Estimates, from a fitted model

# ML-estimated Debye temperature [K]; ML-estimated highest phonon frequency [THz]; ML-estimated thermal conductivity k [W/(m K)]; ML-estimated volume per atom [Å³]
SnFeAl 380 10.5 9.3 16.31
SrCu2P1.3Sb0.7 268 8.92 16.4 19.06
Mo₀.₉₁Re₀.₀₉ 440 8.18 72 15.46
TaSe 239 6.90 11.0 18.90
HfTa₁.₉₈Al₀.₀₂Ga₄ 347 8.39 14.6 16.61
NiLi₂O₃ 606 18.5 6.0 8.01
HfHoB₄ 672 24.1 61 10.81
Ir₀.₁₆Os₀.₈₄ (#194) 458 6.49 80 13.96
ZrAs₁₂Os₄ 367 9.39 3.78 17.63
Cu₂O₀.₉N₀.₁ 181 20.7 4.03 13.07
AsRhO (#129) 438 15.6 12.6 13.18
Rb5Fe6Sb4As6 207 9.01 2.21 26.8
La₃Ni₂Te₁.₈O₀.₂Ga₂.₉ (#139) 229 8.29 6.7 23.0
FeRuBaAs₂ 282 8.41 2.34 20.8
LiCaNO₃ 408 35.7 2.08 11.96
Ti5S2 440 12.7 4.12 15.30